{"compound": "monoclinic InN5SiZr2", "space_group": "P2_1/m, #11", "system": "(11-1) facet", "method": "ML-DFT-r2SCAN", "γ_surf [J/m2]": 1.43}
{"compound": "triclinic As5KSn2Sr3", "space_group": "P1, #1", "system": "antisite arsenic on the strontium sublattice (As_Sr)", "method": "ML-DD-RSH-CAM", "remark": "further charges may be stable", "donor level (+1/0) above Ev [eV]": 0.73}
{"compound": "amorphous AlLaSrOxNy (Al:La:Sr = 45:29:26, O:N = 68:32)", "method": "an ML model of a learned potential", "ρ_mass [g/cm³]": 4.46}
{"compound": "Ba0.5Ca0.5Zr0.5Hf0.5O3/Pb0.5Ba0.5HfO3 heterostructure, coherently strained to (001)-oriented SrTiO3", "method": "an ML model of a dielectric-dependent hybrid with spin–orbit coupling", "remark": "this method failed a lab check", "conduction band offset (second layer relative to the first layer) [eV]": -0.98}